Surrogate-model predictions for materials that may not exist (not first-principles results):

We ran ML-DFT-r2SCAN on tetragonal Ca<sub>2</sub>Ag<sub>3</sub>GaGe<sub>4</sub> (#115) and found that its Poisson ratio is 0.353. When monoclinic Fe(OCN)<sub>2</sub> (#12) is calculated with ML-r2SCAN+rVV10, the Poisson ratio is 0.338. When orthorhombic Mn<sub>3</sub>Ir<sub>2</sub>In<sub>3</sub> (#47) is calculated with ML-DFT-r2SCAN, the Poisson ratio is 0.314. We ran ML-r2SCAN+rVV10 on monoclinic Ba<sub>2</sub>EuBr<sub>7</sub> (#14) and found that its Poisson ratio is 0.314. We ran ML-DFT-r2SCAN on monoclinic S<sub>2</sub>YZrAs<sub>4</sub> (#10) and found that its Poisson ratio is 0.263. We ran ML-r2SCAN+rVV10 on monoclinic FrMg<sub>2</sub>Br<sub>5</sub> (#11) and found that its Poisson ratio is 0.282. When monoclinic SrSc<sub>2</sub>HfP<sub>4</sub> (#10) is calculated with ML-DFT-r2SCAN, the Poisson ratio is 0.227. When Ac2Fe (P6/mmm) is calculated with ML-DFT-r2SCAN, the Poisson ratio is 0.295. We ran ML-DFT-r2SCAN on Nb2VCo (Ama2) and found that its Poisson ratio is 0.299. When triclinic Ti<sub>3</sub>V<sub>24</sub>Zn<sub>9</sub>Pt<sub>5</sub>Rh<sub>3</sub> (#1) is calculated with ML-DFT-r2SCAN, the Poisson ratio is 0.302. When hexagonal Zr<sub>6</sub>VTe<sub>2</sub> (#189) is calculated with ML-DFT-r2SCAN, the Poisson ratio is 0.307. We ran ML-r2SCAN+rVV10 on monoclinic Sb<sub>3</sub>Se<sub>2</sub>S<sub>2</sub> (#12) and found that its Poisson ratio is 0.364. We ran ML-DFT-r2SCAN on tetragonal Sc<sub>5</sub>MgIr<sub>4</sub> (#123) and found that its Poisson ratio is 0.283. We ran ML-DFT-r2SCAN on monoclinic Mo<sub>2</sub>In<sub>2</sub>N<sub>3</sub> (#12) and found that its Poisson ratio is 0.278. When hexagonal Hf<sub>4</sub>InSnC<sub>2</sub> (#187) is calculated with ML-DFT-r2SCAN, the Poisson ratio is 0.219. When Sc6Hf21C25 (R-3m) is calculated with ML-DFT-r2SCAN, the Poisson ratio is 0.196. We ran ML-DFT-r2SCAN on tetragonal VSi (#129) and found that its Poisson ratio is 0.251. When tetragonal CaMg<sub>4</sub>Al<sub>5</sub> (#123) is calculated with ML-DFT-r2SCAN, the Poisson ratio is 0.264. When La4NiAu3 (Pmm2) is calculated with ML-DFT-r2SCAN, the Poisson ratio is 0.401. When Mg4Ga2Cu (R-3m) is calculated with ML-DFT-r2SCAN, the Poisson ratio is 0.298. We ran ML-DFT-r2SCAN on Sc2SnS5 (Pbam) and found that its Poisson ratio is 0.282. We ran ML-r2SCAN+rVV10 on hexagonal Rh<sub>2</sub>AgSe<sub>2</sub> (#194) and found that its Poisson ratio is 0.378. When monoclinic Mn<sub>4</sub>CrTe<sub>8</sub> (#12) is calculated with ML-r2SCAN+rVV10, the Poisson ratio is 0.276. We ran ML-DFT-r2SCAN on monoclinic VMoFeSi<sub>2</sub> (#12) and found that its Poisson ratio is 0.251. We ran ML-DFT-r2SCAN on tetragonal Pt<sub>2</sub>GaRu (#123) and found that its Poisson ratio is 0.323. When cubic Tb<sub>3</sub>In<sub>3</sub>P<sub>4</sub> (#220) is calculated with ML-DFT-r2SCAN, the Poisson ratio is 0.300. When triclinic ZnCu<sub>3</sub>Ni<sub>3</sub>Pb<sub>3</sub>F<sub>26</sub> (#1) is calculated with ML-r2SCAN+U, the Poisson ratio is 0.285. We ran ML-r2SCAN+rVV10 on monoclinic C<sub>8</sub>H<sub>7</sub>KO<sub>2</sub>S (#14) and found that its Poisson ratio is 0.297. When Pt3RhIr2In3 (P-62m) is calculated with ML-DFT-r2SCAN, the Poisson ratio is 0.360. When orthorhombic MnRh<sub>3</sub>Zn<sub>2</sub> (#65) is calculated with ML-DFT-r2SCAN, the Poisson ratio is 0.306. When monoclinic C<sub>9</sub>H<sub>8</sub>ClCoN<sub>3</sub>O<sub>3</sub> (#9) is calculated with ML-r2SCAN+rVV10, the Poisson ratio is 0.324. We ran ML-DFT-r2SCAN on monoclinic BaCaCu<sub>2</sub>As<sub>2</sub>O (#9) and found that its Poisson ratio is 0.283.